Output of a DFT surrogate for real and hypothetical materials (not first-principles results).

Formula, Symmetry, Functional, R at λ = 650 nm [%]
intermetallic DyZnTl, "P-62m, #189", ML-r2SCAN, 56.7
hafnium plutonium nitride (Hf4PuN3), "R-3m, #166", ML-r2SCAN, 56.0
Ca5Ga2Cd, I4/mcm, ML-r2SCAN, 63.4
Au12BiFeGaIn, "I4/mmm, #139", ML-r2SCAN, 71.4
lanthanum ruthenium zinc nitride (La2RuZnN), "P4/mmm, #123", ML-r2SCAN, 61.6
Y3Rh2Ga, P4/mmm, ML-r2SCAN, 54.7
Ag7Fe2Zr3Ba3Ge2, "Amm2, #38", ML-r2SCAN, 53.0
intermetallic MnPd9Al2, "P4/mmm, #123", ML-r2SCAN, 58.7